Estimated by a model fitted to DFT

## monoclinic ZrO2 (P21/c), interstitial Cu paired with Ge at a site normally held by Zr at nearest-neighbour distance
ML-HSE06 results
reaction energy gain for Ge_Zr(0) + Cu_i(+2) → Ge_Zr–Cu_i(+2): 0.63 eV

## m-HfO2, nearest-neighbor pair of niobium at a hafnium site and arsenic replacing a hafnium atom
ML-estimated HSE06 results
binding energy (positive if they attract) (Fermi level at the host's own trapped hole's level): 0.07 eV